Approximate values from a learned model for materials that may not exist (not first-principles results)

At the ML-DFT-r2SCAN level, a (0001) slab of rhombohedral Zn2GaCr3Se8 [R-3m] shows an ionization energy of 5.33 eV. At the ML-DFT-r2SCAN level, a (0001) slab of hexagonal Hf4C2SeS [P-6m2] shows a surface energy per unit area of 1.38 J/m². According to ML-r2SCAN+rVV10, bilayer VOBr2 (remark: this method failed a lab check) has a W_sep of 0.235 J/m². According to ML-PBEsol with spin–orbit coupling, tetragonal LaZr7Fe4Co4 [P4/mmm] has a resistivity ρ at 300 K of 33.1 μΩ cm. According to ML-DFT-r2SCAN, SrMg8Zn3S12 [P1] has an ion-clamped dielectric constant (r²SCAN) of 4.15. At the ML-r2SCAN+rVV10 with HSE06 band edges level, single-layer PtSe2 contacted by ZrSiTe (remark: this method failed a lab check) shows an n-SBH of 0.95 eV. According to ML-r2SCAN+rVV10, tetragonal Cu2ZrO4 [I41/a] has a shear modulus G of 86 GPa. At the ML-r2SCAN+U+rVV10 level, rhombohedral cobalt tetrafluoride (CoF4) [R-3m] shows a conduction-band effective mass of 13.7 m_0. At the ML-r2SCAN+rVV10 level, amorphous Zr20.5La15.4O64.1 (remark: a learned potential made the glass) shows a mass density of 5.82 g/cc. At the ML model of a dielectric-dependent hybrid with spin–orbit coupling level, BaTiO3/NaTa0.25Sb0.75O3 on LaAl0.5Ga0.5O3(001) (remark: this method failed a lab check) shows a valence band step from NaTa0.25Sb0.75O3 to BaTiO3 of 1.24 eV. At the ML-DFT-HSE06 level, tetragonal SbTe4Pd7Rh2 [P4/mmm] shows a predicted bandgap energy of 0.00 eV. According to ML-r2SCAN with HSE06 band edges, an Al_Zn center in monoclinic Ag2ZnIn2S5 [Cm] (remark: further charges may be stable) has an ε(+/0) − Ev of 1.20 eV. According to ML-r2SCAN+rVV10, SrSnO3(001) covered by Ir(111) (remark: this method failed a lab check) has an ideal work of separation of 1.86 J/m². According to ML-r2SCAN with HSE06 band edges, the GaSb(110)/YPt2 interface (remark: this method failed a lab check) has an n-SBH of 0.32 eV. At the ML-r2SCAN+U level, trigonal Ba4Ca6Hf4Mo2O23 [P-3m1] shows a predicted bandgap energy of 0.97 eV. According to ML-r2SCAN+rVV10, TaRu(110) on a Cu(111) substrate, coincidence cell 2 (remark: this method failed a lab check) has an ideal work of separation of 4.06 J/m². At the ML-DFT-HSE06 level, a N_O center in cubic zinc peroxide (remark: further charges may be stable) shows an ε(0/-) − Ev of 2.01 eV. According to ML-r2SCAN with HSE06 band edges, the 3C-SiC(100)/Pt3Te4 interface (remark: this method failed a lab check) has an n-SBH of 0.54 eV. According to ML-DFT-HSE06, amorphous Al54Sr33Sb13 oxide (remark: a learned potential made the glass) has a predicted electronic gap counting tail states of 4.60 eV. According to ML-DFT-r2SCAN, S and Y on each other's sites in YS3N3 [P63/mmc] (charge: 0) has an energy required to interchange two atoms on nearby lattice sites of 4.02 eV. According to ML-r2SCAN+U and HSE06, monoclinic CaCuAs2O7 [P21/c] has a high-frequency dielectric constant of 3.15. At the ML-DFT-r2SCAN level, tetragonal Sr3Ge2O6 [I4/mmm] shows a low-frequency dielectric constant of 18.5. According to ML-r2SCAN+rVV10, BaWO4(001) covered by Cu(001) (remark: this method failed a lab check) has an ideal work of separation of 0.63 J/m². According to ML-r2SCAN+rVV10, MoO2(100) covered by Cr(110) (remark: this method failed a lab check) has an ideal work of separation of 2.73 J/m².